Estimates, from a fitted model

Columns: ML-estimated forbidden gap [electron-volts]; ML-estimated mean atomic volume [Å³]
Pr₆S₃.₈Se₀.₂N₃Cl: 2.08 22
triclinic Cs₂Zn₃(TeO₃)₄ (P1̄, triclinic): 4.02 18.5
Rb2Nd2Ti3O10: 3.39 13.5
CsSnCl₁.₇₁Br₁.₂₉: 2.30 36
copper bismuth oxide CuBiO₃: 1.14 13.2
indium gallium nitride In₀.₉₇Ga₀.₀₃N: 0.96 15.2
K₂Si₃HgSe₈: 2.46 28
K₂Ca₀.₈₅Sr₀.₁₅S₂O₈: 7.71 14.4
monoclinic Cu₀.₉C₀.₁Te₂Cl (P2₁/c, monoclinic): 1.11 28
TiI₀.₂₄Br₀.₇₆: 0.78 24
sodium magnesium aluminum selenide NaMg₂AlSe₄: 3.71 24
Al0.92Ga0.08As0.56Sb0.44: 1.60 25
Li14ErH6I5N6: 3.58 17.1
NaGaAs1.6K0.4S6: 2.48 24
strontium aluminum copper fluoride Sr₄Al₃Cu₂F₂₁: 4.51 12.9
Sr1.5Ca0.5RuO4: 0.76 13.4
potassium indium oxide KInO₂: 3.81 14.3
rubidium lanthanum yttrium sulfide RbLa₀.₈₅Y₀.₁₅S₂: 3.74 30
YAg0.4Na0.6Se2: 2.04 25
Cs2Pr2Cd3Si4O15: 4.42 14.8
R3m Ge0.78Sn0.22Te: 0.53 28
Co2VNO4: 1.97 11.9
SrPr₁.₉₆Tb₀.₀₄CuO₅: 2.02 14.2
barium strontium zinc arsenide Ba₀.₆Sr₀.₄Zn₂As₂: 0.44 23
orthorhombic thallium copper iodide Tl₄CuI₆ (Pbam, orthorhombic): 2.12 37
Mg(SrO₃)₂: 4.57 12.4
Cd₄Si₀.₆Ge₀.₄Se₆: 1.90 26
Cs₃Sb₁.₆₈Bi₀.₃₂Cl₉: 2.85 33
CReF₉: 3.04 14.1
Rb₃NdCl₅.₉₉Br₀.₀₁: 6.16 36
calcium phosphide CaP₂: 1.44 21
In₈S₂.₉Te₁₂.₁: 1.09 32